Estimates from a network trained on simulations for real and hypothetical materials (not calculations).

TbCr<sub>6</sub>FeCo<sub>15</sub>Ir<sub>6</sub> [#1]
functional: ML-DFT (r2SCAN)
ρ(300 K): 73 μΩ-cm